Properties predicted by machine learning for known or invented materials (not first-principles results):

the Y2Mg7OsAu8Ge9(130) surface in Imm2 was studied in ML-r²SCAN, where its r²SCAN adsorption energy of H equals -0.54 eV.

Within an ML model of the study of adsorption in HSE06+D4 (starting from r2SCAN's structures), the Co6GaGe(100) surface in P4/mmm is found to have an adsorption energy ΔE_H calculated with HSE06+D4 of -0.83 eV.

Within ML-RPBE, the Ni5Si3(221) surface in Cmmm is found to have an E_ads(O) from RPBE of -0.15 eV.

the ScZrSb(001) surface in I4/mmm was studied in ML-RPBE, where its E_ads(O) from RPBE equals -1.19 eV.

Within an ML model of the study of adsorption in HSE06+D4 (starting from r2SCAN's structures), the BaAl2Ge(001) surface in P4mm is found to have a ΔE_ads(CO) at the HSE06-D4 level of -0.80 eV.

Within ML-r²SCAN, the Ta2Co17(10-11) surface in R-3m is found to have a r²SCAN adsorption energy of O of -1.63 eV.

the HfMn3Sb4(100) surface in Pm-3m was studied in an ML model of the study of adsorption in HSE06+D4 (starting from r2SCAN+rVV10's structures), where its adsorption energy ΔE_H calculated with HSE06+D4 equals -0.18 eV.

Within ML-r²SCAN, the PtAsTe4(312) surface in C2/m is found to have a ΔE_CO* (r2SCAN) of -0.35 eV.

The (010) surface of MnCoP2 in Pmn21 was studied in ML-r²SCAN, where its r²SCAN adsorption energy of F equals -0.76 eV.

The (01-18) surface of La2Pt7 in R-3m was studied in ML-RPBE, where its E_ads(O) from RPBE equals -0.48 eV.

the ZrZnIn(010) surface in Amm2 was studied in an ML model of the study of adsorption in HSE06+D4 (starting from r2SCAN's structures), where its adsorption energy ΔE_S calculated with HSE06+D4 equals -2.92 eV.

the GaNi5Si3(100) surface in Pnma was studied in ML-r²SCAN, where its r²SCAN adsorption energy of N equals 0.12 eV.